Predictions of a model fitted to DFT for real and hypothetical materials:

With ML-DFT (r2SCAN), we obtain for rhombohedral Sr6ZnHf(BO3)6 (R-3) an E_form of -3.0 eV per atom.

With ML-DFT (r2SCAN), we obtain for cubic Li3Sn8As4Au3 (F-43m) an E_form of -0.2 eV per atom.

With ML-DFT (r2SCAN), we obtain for monoclinic Gd6SrMg2 (C2/m) an E_form of 0.0 eV per atom.

With ML-DFT (r2SCAN), we obtain for rhombohedral K3NaNb2Sn2Ge3O15 (R-3m) an E_form of -2.1 eV per atom.